ML estimates for materials that may not exist (not calculations):

ML-r²SCAN with HSE06 band edges run on Hf3ZrO8 [P1], Cl on O's site (remark: further charges may be stable) finished: trap level E_t − E_v (+1/0) = 5.04 eV
ML-r²SCAN with HSE06 band edges run on Ba2TeO5 [Pnma], point defect Ba_i (remark: further charges may be stable) finished: trap level E_t − E_v (+1/0) = 3.35 eV
ML-hybrid DFT (HSE06) run on YBO2Se [Cmc2_1], point defect F_O (remark: further charges may be stable) finished: trap level E_t − E_v (+1/0) = 2.84 eV
ML-hybrid DFT (HSE06) run on Ba5V3O12F [P63/m], O on F's site (remark: further charges may be stable) finished: trap level E_t − E_v (+1/0) = 0.30 eV